# Output of a DFT surrogate for known or invented materials (not simulated directly)

Calculations on the Cu2MnI4 (001) surface in I-42m with ML-DFT-r2SCAN yield an ionization potential of 5.65 eV.
Calculations on CsCoMnCl6 in C2 with ML-r²SCAN+U+rVV10 yield an electron effective mass of 16.7 m_e.
Calculations on Sn on Ti's site in Sr2Ti3O8 in C2/m with ML-DFT-HSE06 (remark: further charges may be stable) yield a transition level above valence band (0/-1) of 4.18 eV.
Calculations on monolayer WSi2N4 on W(110) with ML-r²SCAN+rVV10 yield a unrelaxed work of separation of 0.42 J/m².